Surrogate-model predictions

crystal  space group  system  method  complex binding energy for Au<sub>C</sub> (q = +1) + Mg<sub>Si</sub> (q = +1) ⇌ (Au<sub>C</sub>-Mg<sub>Si</sub>) (q = +2) (positive if bound) [eV]
4H-SiC  P6<sub>3</sub>mc, No. 186  substitutional Mg impurity at the Si site next to a substitutional Au impurity at the C site  estimated DFT-HSE06  2.29